{"formula": "CaMg₂Sb₂ (101̄1) contacted by tetragonal MoO₂ (101)", "xc": "ML-r2SCAN+rVV10 with HSE06 band edges", "remark": "this method failed a lab check", "n-type Schottky barrier [eV]": 0.95}
{"formula": "AlN", "sg": "P6₃mc", "case": "point defect Mg_{Al}", "xc": "ML-r2SCAN with HSE06 band edges", "remark": "further charges may be stable", "acceptor ionization energy (0/-) [eV]": 0.95}
{"formula": "SnCdCs₂Te₄", "sg": "I4̄", "case": "(001) slab, from the bulk band edges", "xc": "ML-HSE06", "valence band maximum below the vacuum level [eV]": 4.68}
{"formula": "MgZnSb₂", "sg": "Pbcm", "xc": "ML-optB86b-vdW", "estimated band gap [eV]": 0.05}